# Predictions of a model fitted to DFT for materials that may not exist (not first-principles results)

niobium phosphide (101)/Pd₅B₂(11-1) interface by ML-r2SCAN+rVV10 (remark: this method failed a lab check) => work of separation 3.20 J/m²